Estimated by a model fitted to DFT

formula & symmetry & case & functional & result \\
\hline
ZrO2 & - & Mn_int [0], tetragonal & ML-estimated HSE06 & hopping barrier for long-range diffusion 1.65 eV \\
Ge & Fd-3m & carbon migration by the vacancy mechanism, diamond-cubic, on Ge's site, paired with a vacancy of Ge, charge -1 & ML-r2SCAN & activation energy for migration 2.24 eV \\
3C-SiC & - & interstitially diffusing Mo, q = +3 & ML-r2SCAN & hopping barrier for long-range diffusion 2.59 eV \\
rock-salt MgO & - & P on O moving with a neighbouring V_O carrying total charge -1 & ML-predicted r2SCAN & long-range migration barrier 4.78 eV \\
AlAs & F-43m & Ni_Al + V_Al complex with charge -2, zinc-blende & ML-predicted r2SCAN & activation energy for migration 1.91 eV \\
NiSi2 & Fm-3m & substitutional Cu on the Si sublattice diffusing with a Si vacancy, fluorite-type & ML-estimated r2SCAN & energy barrier for diffusion (excluding formation) 1.67 eV \\
HfO2 & Pca21 & Bi interstitial in the +1 charge state, polar orthorhombic & surrogate r2SCAN & diffusion barrier 1.47 eV \\
Sc2O3 & Ia-3 & As_int in the -1 charge state, bixbyite & ML-HSE06 & energy barrier for diffusion (excluding formation) 1.42 eV \\
GaN & P63mc & Fe migration by the interstitial mechanism, wurtzite, charge +3 & ML-predicted HSE06 & migration barrier 1.59 eV \\
InP & - & interstitial Mo atoms, q = +1, zinc-blende & estimated r2SCAN & long-range migration barrier 1 eV \\
Al2O3 & C2/m & vacancy-mediated Se diffusion, θ-phase, on O's site, paired with a vacancy of O, charge 0 & ML-predicted HSE06 & kinetic barrier to long-range diffusion 4.49 eV \\
TaN & P-6m2 & Sb_Ta bound to a nearest-neighbour Ta vacancy, WC-type & ML-r2SCAN & activation energy for migration 3.55 eV \\
zinc-blende CdTe & - & C(Te) diffusing via V(Te) [-2] & estimated r2SCAN & migration enthalpy 1.77 eV \\
Y2O3 & Ia-3 & migration of interstitial Si, bixbyite, charge +2 & ML-predicted r2SCAN & hopping barrier for long-range diffusion 1.71 eV \\
SiGe & - & mobile interstitial Br, q = +3, ordered zinc-blende & ML-r2SCAN & diffusion barrier 1.73 eV \\
bixbyite In2O3 & - & -1 state of I in interstitial configuration & estimated HSE06 & rate-limiting migration barrier 1.68 eV \\
ZrSiO4 & I41/amd & tantalum migration by the interstitial mechanism, zircon-type, charge +1 & ML-predicted r2SCAN & activation energy for migration 0.66 eV \\
crystalline InGaZnO4, with Ga and Zn ordered in rows & - & Bi_int^+5 & ML-r2SCAN & activation energy for migration 1.98 eV \\
Ru & - & vacancy-assisted K on Ru sites (with V_Ru), hcp & estimated r2SCAN & migration barrier 2.55 eV \\
La2O3 & - & interstitially diffusing Br [-1], hexagonal & ML-estimated r2SCAN & kinetic barrier to long-range diffusion 0.98 eV \\
GaP & F-43m & B_int(+3), zinc-blende & surrogate r2SCAN & migration barrier 1.19 eV \\
GaAs & F-43m & Ga-site Cd with an adjacent Ga vacancy with charge -4, zinc-blende & surrogate r2SCAN & migration enthalpy 2.03 eV \\
wurtzite AlN & - & +3 state of Mn(i) & ML-estimated HSE06 & energy barrier for diffusion (excluding formation) 2.22 eV \\
LaAlO3 & - & Ge(i) carrying total charge +2, rhombohedral & ML-HSE06 & migration barrier 1.61 eV \\